Formula, Theory, Remark, Formation energy [eV/atom]
a-C66H31Si3 (2.972 g/cm3), ML-r2SCAN+rVV10, a learned potential made the glass, 0.39